These calculated values have been blurred a little, so none is exact

α-Al2O3, Si on the Al site
functional: approximate HSE06
charge transition level (+1/-1) below the conduction band minimum: 0.67 eV

SiC, diffusing Ru interstitials carrying total charge +2, 3C
functional: approximate HSE06
migration barrier (in all three dimensions): 3.51 eV

wurtzite GaN (P63mc), As_N-C_Ga pair
functional: approximate HSE06
remark: As_N–C_Ga(+5) may not be converged; As_N–C_Ga can rearrange into a lower defect
position of the +5/+3 level above the VBM: 0.57 eV

rutile SnO2, 1NN complex of the F_O substitutional defect with the Sn vacancy
functional: approximate HSE06
remark: F_O–v_Sn can rearrange into a lower defect; v_Sn can rearrange into a lower defect
pair binding energy at total charge -2: 2.15 eV

monoclinic ZrO2 (P21/c), Ga_Zr-Si_Zr pair
functional: approximate HSE06
depth of the 0/-1 level below the CBM: 4.66 eV

monoclinic HfO2, interstitial H in the first coordination shell of substitutional Nb on the Hf site
functional: approximate HSE06
binding energy (positive if they attract) (Nb_Hf(+1) + H_i(+1) → Nb_Hf–H_i(+2)): -0.25 eV

cubic In2O3, complex of the Hf-on-In substitution and Mo on the In sublattice at nearest-neighbour separation
functional: approximate HSE06
remark: Hf_In–Mo_In(+4) may not be converged
ε(+4/+3) referenced to the valence band edge: 2.01 eV

HfZrO4 (Pc), N on O's site next to Ta on Hf's site, an ordered alloy
functional: approximate HSE06
energy lowering upon pairing, N_O(-1) + Ta_Hf(-1) → N_O–Ta_Hf(-2): 0.37 eV

c-Si, substitutional indium on the silicon sublattice paired with nitrogen replacing a silicon atom
functional: approximate HSE06
binding energy with pair and constituents neutral: 1.94 eV

α-quartz SiO2, C on O's site next to P on Si's site
functional: approximate HSE06
binding energy, neutral complex from neutral partners: 3.65 eV

BN (F-43m), P interstitial in charge state -1, zinc-blende
functional: approximate r2SCAN
remark: The r2SCAN search in the smaller supercell gave a path whose top lies 0.3 eV above this path's highest saddle in that same cell
energy barrier for diffusion (excluding formation) (in all three dimensions): 5.33 eV

β-Ga2O3, In on Ga's site next to Sn on Ga's site
functional: approximate HSE06
binding energy (positive if they attract) (In_Ga(0) + Sn_Ga(+1) → In_Ga–Sn_Ga(+1)): -0.07 eV